Estimated by a model fitted to DFT

4H-SiC (space group P63mc), Ag_Si-Ni_i pair; ML-HSE06; binding energy of the complex formed via Ag_Si(0) + Ni_i(+1) → Ag_Si–Ni_i(+1): 1.26 eV
polar orthorhombic HfO2 (space group Pca21), single Nb atom replacing Hf in the first coordination shell of a single La atom replacing Hf; ML-HSE06; fixed-charge binding energy (q = -5): -0.18 eV